* AgNbO3/K0.5Na0.5Ta0.75Nb0.25O3 heterostructure, coherently strained to (001)-oriented Sr0.5Pb0.5Zr0.5Sn0.5O3: an ML model of a dielectric-dependent hybrid+SOC (remark: this method failed a lab check) hole barrier from the first layer into the second 0.60 eV
* PbHfO3/LaLu0.25Al0.75O3 heterostructure, coherently strained to (001)-oriented KTaO3: an ML model of a dielectric-dependent hybrid+SOC (remark: this method failed a lab check) hole barrier from the first layer into the second 0.48 eV
* Y0.5Bi0.5ScO3/BaTiO3 on LaInO3(001): an ML model of a dielectric-dependent hybrid+SOC (remark: this method failed a lab check) hole barrier from the first layer into the second 0.41 eV
* KNbO3/PbGeO3 on LaScO3(001): an ML model of a dielectric-dependent hybrid+SOC (remark: this method failed a lab check) hole barrier from the first layer into the second -0.63 eV